Q: What does ML-r2SCAN+rVV10 give for monolayer WSe2 on Cu(100)?
A: The work per unit area to rigidly separate the interface is 0.86 J/m^2.

Q: What does ML-r2SCAN+rVV10 give for monolayer PtSe2 on NiTe2?
A: The work per unit area to rigidly separate the interface is 0.32 J/m^2.

Q: What does ML-r2SCAN+rVV10 give for the WSi2 (110)/1L GaS junction?
A: The work per unit area to rigidly separate the interface is 0.63 J/m^2.

Task: estimate the ML-r2SCAN+rVV10 result for the Al (110)/1L HfSe2 junction.
Answer: work per unit area to rigidly separate the interface 0.64 J/m^2